ML-r²SCAN+rVV10 with HSE06 band edges gives C2/c Cu6Sn5(100) on P63/mmc CuScO2(11-20) (remark: this method failed a lab check) a hole barrier of 1.77 eV.